{"formula": "MnGa4Se3S5", "sg": "C2, monoclinic", "xc": "ML-r²SCAN", "gap to the next-higher conduction band in the same spin channel [eV]": 0.22}
{"formula": "Sr2Pb2ErCu3O8", "sg": "P4/mmm, tetragonal", "xc": "ML-r²SCAN", "gap to the next-higher conduction band in the same spin channel [eV]": 0.00}
{"formula": "SnRuF5", "sg": "Ima2", "xc": "ML-r²SCAN", "gap to the next-higher conduction band in the same spin channel [eV]": 0.50}
{"formula": "Fr4Mn3F10", "sg": "I4/mmm", "xc": "ML-r2SCAN+U", "gap to the next-higher conduction band in the same spin channel [eV]": 0.79}
{"formula": "CaCe2MnO6", "sg": "P21/c, monoclinic", "xc": "ML-r²SCAN", "gap to the next-higher conduction band in the same spin channel [eV]": 0.00}
{"formula": "CaMn3TiO8", "sg": "P1, triclinic", "xc": "ML-r2SCAN+U", "gap to the next-higher conduction band in the same spin channel [eV]": 0.21}
{"formula": "Ru3B7O14", "sg": "Cc", "xc": "ML-r2SCAN+U", "gap to the next-higher conduction band in the same spin channel [eV]": 0.02}
{"formula": "Ag2CuVO4", "sg": "P2/m", "xc": "ML-r2SCAN+U", "gap to the next-higher conduction band in the same spin channel [eV]": 0.12}
{"formula": "KLiMnW3O10", "sg": "Cm", "xc": "ML-r2SCAN+U", "gap to the next-higher conduction band in the same spin channel [eV]": 0.09}
{"formula": "FeHfOF4", "sg": "Fdd2", "xc": "ML-r2SCAN+U", "gap to the next-higher conduction band in the same spin channel [eV]": 0.03}
{"formula": "KHgCrCl6", "sg": "P-31c, trigonal", "xc": "ML-r2SCAN+U+rVV10", "gap to the next-higher conduction band in the same spin channel [eV]": 0.00}
{"formula": "Sr2TaMoO6", "sg": "C2/m, monoclinic", "xc": "ML-r2SCAN+U", "gap to the next-higher conduction band in the same spin channel [eV]": 0.41}